These calculated values have been blurred a little, so none is exact

When Zr on Hf's site next to interstitial O in monoclinic HfO2 (space group P21/c) is calculated with approximate HSE06, the (0/2-) level relative to the valence band maximum is 2.29 eV.
We ran approximate HSE06 on the Ca_Ga-Mg_Ga associate in gallium(III) nitride (remark: the host may rearrange around Ca_Ga–Mg_Ga(+1)) and found that its (1+/0) level relative to the valence band maximum is 0.05 eV.